Estimated by a model fitted to DFT

| Crystal | Space group | Case | Theory | Remark | Result |
|---|---|---|---|---|---|
| α-Al2O3 | R-3c | Li on Al's site next to Mg on Al's site | ML-HSE06 | shallow levels aren't counted | charge-state transition level (+2/+1) referenced to the VBM 0.1 eV |
| monoclinic hafnium oxide | - | O–Cu defect pair (O$_{\mathrm{i}}$–Cu$_{\mathrm{i}}$) | ML-HSE06 | - | association energy ((Cu$_{\mathrm{i}}$-O$_{\mathrm{i}}$) (q = -1) from Cu$_{\mathrm{i}}$ (q = +1) + O$_{\mathrm{i}}$ (q = -2), positive if bound) 0.92 eV |
| fluorite calcium fluoride | - | vacancy–C defect pair (Vac$_{\mathrm{F}}$–C$_{\mathrm{F}}$) | surrogate HSE06 | shallow levels aren't counted | charge-state transition level (+2/+1) referenced to the VBM 4.11 eV |
| ZrO2 | P21/c | Fe migration by the vacancy mechanism, monoclinic, on Zr's site, paired with a vacancy of Zr, charge -5 | ML-predicted r2SCAN | - | migration barrier 2.32 eV |
| HZO | Pc, #7 | O–Mg defect pair (O$_{\mathrm{Hf}}$–Mg$_{\mathrm{Zr}}$), modeled as an ordered alloy | surrogate HSE06 | shallow levels aren't counted | charge-state transition level (-2/-3) under the CBM 2.18 eV |
| GaAs | F-43m | Ge migration by the interstitial mechanism, zinc-blende, charge -2 | ML-estimated r2SCAN | - | migration barrier 0.93 eV |
| bixbyite indium oxide | Ia$\bar{3}$, #206 | vacancy–P defect pair (Vac$_{\mathrm{In}}$–P$_{\mathrm{In}}$) | ML-predicted HSE06 | shallow levels aren't counted | charge-state transition level (+1/-1) referenced to the VBM 1.61 eV |
| 3C-silicon carbide | F$\bar{4}$3m, #216 | Te–Ga defect pair (Te$_{\mathrm{Si}}$–Ga$_{\mathrm{C}}$) | ML-estimated HSE06 | - | association energy (Fermi level at the valence band maximum, positive if bound) -0.09 eV |
| rhombohedral perovskite lanthanum aluminate | - | Be–Y defect pair (Be$_{\mathrm{i}}$–Y$_{\mathrm{La}}$) | ML-predicted HSE06 | - | association energy (Fermi level at the valence band maximum, positive if bound) 0.11 eV |
| zinc-blende GaP | F-43m | Cd on Ga's site next to Fe on Ga's site | ML-estimated HSE06 | - | association energy (Fermi level in the middle of the gap, positive if bound) -0.17 eV |
| 2H-molybdenum disulfide | - | vacancy–Ni defect pair (Vac$_{\mathrm{Mo}}$–Ni$_{\mathrm{Mo}}$) | ML-predicted HSE06 | shallow levels aren't counted | charge-state transition level (-1/-2) referenced to the VBM 0.68 eV |
| diamond cubic Si | Fd-3m | Ag on Si's site next to C on Si's site | ML-estimated HSE06 | shallow levels aren't counted | charge-state transition level (0/-1) referenced to the VBM 0.65 eV |
| tetragonal strontium titanate | - | Zr interstitial migration, q=+2 | estimated r2SCAN | - | migration barrier 1.79 eV |
| α-quartz SiO2 | P3221 | C on O's site next to Li on Si's site | surrogate HSE06 | shallow levels aren't counted | charge-state transition level (-3/-5) referenced to the VBM 7.42 eV |
| α-quartz germanium dioxide | - | B interstitial migration, q=+1 | ML-predicted r2SCAN | - | migration barrier 1.51 eV |
| germanium-I | - | Na–vacancy defect pair (Na$_{\mathrm{i}}$–Vac$_{\mathrm{Ge}}$) | surrogate HSE06 | shallow levels aren't counted | charge-state transition level (-2/-3) referenced to the VBM 0.46 eV |